# A fitted model's guesses for materials that may not exist

| Compound | Symmetry | Case | Method | Remark | (+1/0) charge transition level above the VBM [eV] |
|---|---|---|---|---|---|
| TlIn5S6 | #11 | Pb substitutional on Tl | ML-DFT-HSE06 | further charges may be stable | 1.6 |
| BaP3 | #12 | S substitutional on P | ML-r2SCAN+rVV10 with HSE06 band edges | further charges may be stable | 0.8 |
| K5Na3Mo4O16 | P1 | Mg on Na's site | ML-DFT-HSE06 | further charges may be stable | 4.8 |
| Cs4Mg3H10 | #64 | Tb substitutional on Mg | ML-r2SCAN with HSE06 band edges | further charges may be stable; 4f levels left out | 3.0 |
| Y4C7 | #14 | Se substitutional on C | ML-r2SCAN with HSE06 band edges | further charges may be stable | 0.7 |
| K2NaMg3Sb3 | #2 | Sb on the Mg site | ML-DFT-HSE06 | further charges may be stable | 0.8 |
| CaMn2As2 | #139 | Ca on the As site | ML-r2SCAN with HSE06 band edges | further charges may be stable | 0.7 |
| spinel CdSc2S4 | - | S-site vacancy | ML-DFT-HSE06 | further charges may be stable | 1.8 |
| Be4BC2 | R-3m | interstitial B | ML-r2SCAN with HSE06 band edges | further charges may be stable | 0.8 |
| ordered Cd0.5Zn0.5O | #122 | interstitial Cd | ML-r2SCAN+rVV10 with HSE06 band edges | further charges may be stable | 1.5 |
| K3(CO3)I | R-3c | F on O's site | ML-r2SCAN with HSE06 band edges | further charges may be stable | 2.7 |
| CaH2 | #62 | Ba substitutional on Ca | ML-r2SCAN with HSE06 band edges | further charges may be stable | 0.6 |
| Mg3BeS4 | #215 | Ni substitutional on Mg | ML-r2SCAN+rVV10 with HSE06 band edges | further charges may be stable | 0.8 |
| ordered SiSe1.5S0.5 | #8 | Cl substitutional on S | ML-DFT-HSE06 | further charges may be stable | 1.4 |
| YPSe3S | #2 | Cr substitutional on Y | ML-DFT-HSE06 | further charges may be stable | 0.0 |
| BiIn2Se4 | #126 | Sb substitutional on Se | ML-DFT-HSE06 | further charges may be stable | 0.6 |
| MgCoIrS4 | #74 | interstitial Mg | ML-DFT-HSE06 | further charges may be stable | 1.5 |
| Ge4SeS3 | P-1 | F on S's site | ML-DFT-HSE06 | further charges may be stable | 1.2 |
| Ag6SnWSe2S6 | #2 | Sb substitutional on Sn | ML-DFT-HSE06 | further charges may be stable | 0.8 |
| zincblende ZnO | - | F substitutional on O | ML-r2SCAN with HSE06 band edges | further charges may be stable | 2.4 |
| HfMo2O8 | #15 | H interstitial | ML-DFT-HSE06 | further charges may be stable | 3.3 |
| W2O3(PO4)2 | #11 | interstitial P | ML-DFT-HSE06 | further charges may be stable | 3.4 |
| Cs3ZnH5 | #140 | Pm substitutional on Zn | ML-r2SCAN with HSE06 band edges | further charges may be stable; 4f levels left out | 2.3 |
| ordered MgTe0.875S0.125 | #215 | Mg on the Te site | ML-DD-RSH-CAM | further charges may be stable | 2.5 |
| BeGeAs2 | I-42d | In on Be's site | ML-r2SCAN+rVV10 with HSE06 band edges | further charges may be stable | 1.3 |
| Sr5Ge2N6 | #12 | interstitial Ge | ML-r2SCAN with HSE06 band edges | further charges may be stable | 1.8 |
| Cs3Sc(PO4)2 | P21 | Ag on Sc's site | ML-DFT-HSE06 | further charges may be stable | 0.8 |
| YPtSb | F-43m | Te on Sb's site | ML-r2SCAN with HSE06 band edges | further charges may be stable | 0.8 |
| ordered MgSe0.5S0.5 | #156 | interstitial Mg | ML-DFT-HSE06 | further charges may be stable | 3.5 |
| Ca2TiO4 | #12 | F substitutional on O | ML-r2SCAN with HSE06 band edges | further charges may be stable | 3.8 |
| La2Zr2O7 | #12 | Al substitutional on Zr | ML-r2SCAN with HSE06 band edges | further charges may be stable | 1.0 |
| SrCa3Mg8N8 | I4/mcm | interstitial N | ML-r2SCAN with HSE06 band edges | further charges may be stable | 1.2 |